Ag4Rh5Zn [P4/mmm] was studied in ML-r²SCAN, where its resistivity times mean free path along best axis equals 7 ×10⁻¹⁶ Ω m².

Within ML-r²SCAN, Sc3Si [Immm] is found to have a resistivity times mean free path along best axis of 16 ×10⁻¹⁶ Ω m².